ML estimates for possibly hypothetical materials.

## potassium uranium oxide (K$_3$U$_2$O$_7$) (space group No. 139)
ML-DFT-r2SCAN results
modulus of rigidity (G): 43.3 GPa

## silver strontium technetium oxide (AgSr$_3$TcO$_6$) (space group No. 167)
ML-DFT-r2SCAN results
formation enthalpy: -2.30 eV per atom

## LaGd3In9Rh3 (space group Cmmm), (120) surface
ML-DFT-r2SCAN results
E$_{vac}$ − E$_F$: 3.77 eV

## barium zinc chromium oxide (BaZnCr$_2$O$_8$) (space group No. 148)
ML-DFT-r2SCAN results
static dielectric constant ε$_0$: 10.4

## CaSi$_6$As$_2$Ir$_2$Rh$_2$ (space group No. 25)
ML-DFT-r2SCAN results
resistivity ρ at 300 K: 48 micro-ohm cm

## cobalt aluminum antimonide (Co$_9$Al$_2$Sb) (space group No. 123)
ML-DFT-r2SCAN results
estimated E$_{gap}$: 0.00 eV

## film of tetragonal tungsten disilicide (001) on cubic SiC$_2$N$_4$ (100), lattice match 3
ML-r2SCAN+rVV10 results
remark: this method failed a lab check
work of separation (WoS): 1.46 J/m^2

## sodium tin telluride (NaSnTe$_2$) (space group No. 166)
ML-DFT-r2SCAN results
formation enthalpy: -0.59 eV per atom

## BaCa$_4$Zr$_3$Al$_{11}$Au$_6$C (space group No. 156)
ML-DFT-r2SCAN results
compression modulus: 84 GPa

## Pt-Ru-Ga compound Pt$_2$RuGa (space group No. 225)
ML-DFT-r2SCAN results
modulus of rigidity (G): 45.8 GPa

## platinum phosphide (PtP$_2$) (space group No. 205), O-on-P substitution
ML-DFT-HSE06 results
remark: further charges may be stable
(+1/0) defect level above the top of the valence band: 0.80 eV

## lanthanum dihydride in contact with silicon (111)
ML-r2SCAN with HSE06 band edges results
remark: this method failed a lab check
n-type Schottky barrier height: 0.23 eV

## lithium in contact with gallium arsenide (110)
ML-DFT-r2SCAN results
specific interfacial energy: -2.92 J/m^2

## SrV14Mo6O45 (space group P-1), Sr migration by the vacancy mechanism, charge: 2, path: the easiest
ML-HSE06 on a learned potential's paths results
activation barrier for hopping: 2.40 eV

## iridium (001) on a bismuth oxide ($\bar{1}$01) substrate
ML-r2SCAN+rVV10 with HSE06 band edges results
n-type Schottky barrier height: 1.79 eV

## film of orthorhombic arsenic pentoxide (100) on rhombohedral ZnPtF$_6$ (11$\bar{2}$0)
ML-r2SCAN+rVV10 results
remark: this method failed a lab check
work of separation (WoS): 0.79 J/m^2

## platinum (111) on a platinum silicide (011) substrate
ML-r2SCAN+rVV10 results
remark: this method failed a lab check
interfacial cleavage energy: 3.62 J/m^2

## ScTiZn$_2$Ga$_3$O$_{10}$ (space group No. 3)
ML-DFT-HSE06 results
estimated E$_{gap}$: 4.31 eV

## lanthanum scandium copper oxide (LaSc$_3$Cu$_4$O$_{10}$) (space group No. 14), temperature: 300
ML-DFT-r2SCAN results
κ$_L$ (avg., isotopically pure, 300 K, r2SCAN-BTE): 3.6 W/(m·K)

## Ba$_3$Ca$_7$Hf$_7$Te$_8$O$_{48}$ (space group No. 33)
ML-DFT-r2SCAN results
formation enthalpy: -2.57 eV per atom

## junction between Cd$_{0.9375}$Mg$_{0.0625}$Se$_{0.5625}$Te$_{0.4375}$ and In$_{0.8125}$Ga$_{0.1875}$As$_{0.4375}$Sb$_{0.5625}$, strained to AlSb (001)
ML-HSE06 + spin-orbit coupling results
remark: this method failed a lab check
valence-band offset (first layer minus the second layer): -0.83 eV

## largely disordered CaMg gate electrode on amorphous hafnium oxide, interfacial oxygen 7 nm⁻²
ML-DFT-r2SCAN results
remark: a learned potential made the glass; this method failed a lab check
EWF: 3.32 eV

## junction between GaSb$_{0.6875}$As$_{0.3125}$ and Ge$_{0.34375}$Si$_{0.65625}$, strained to Ge (110)
ML-HSE06 + spin-orbit coupling results
remark: this method failed a lab check
valence-band offset (first layer minus the second layer): 0.72 eV

## magnesium indium oxide (MgIn$_2$O$_4$) (space group No. 88), neutral O vacancy, O-rich
ML-r2SCAN+U results
defect formation enthalpy ΔH$_f$: 4.48 eV